Estimates, from a fitted model

For each compound: ML-estimated elastic stiffness c_12 [GPa]; ML-estimated bulk modulus [GPa]
Sr₆Eu₄Ir₇O₂₆ is 110, 160
ErBiNi4 is 110, 134
La₃AlN₄ is 90, 121
GaO3 is 56, 93
Mg₀.₉Mn₀.₁O₂H₂ [P-3m1] is 45, 43.0
Sn0.8Ge3.2P2.65 is 34, 51
K₃Zn₂H₇ is 12, 17.0
Al₀.₈Co₆.₃₂W₀.₈₃₆Ni₀.₀₄₄ [Pm-3m] is 170, 205
PbMg₀.₈Nb₀.₂O₃ is 90, 121
Mo₃Sb₄.₃Te₂.₇ is 63, 99
Rb0.9K0.1Br is 5.5, 14.2
MnAlPd2 [Fm-3m] is 130, 140
Sr₂Sc₃In₂Pd₂ is 38, 55
Gd9Sn22 is 43, 61
Mn2.43Fe0.47Ca0.12Al1.83Ga0.15Si3O12 is 110, 179
MoTiV is 140, 175
SrSiF₃ is 29, 45.7
CeTa₂O₇ is 100, 157
TaBi₁₂ is 27, 38.2
Te₃CO₈ is 23, 39.6
Sm₀.₁₁Gd₀.₈₉ is 24, 36.2
TaNbMo is 160, 226
CdCs0.92F3Li0.08 is 41, 59
GaVO₄ is 90, 111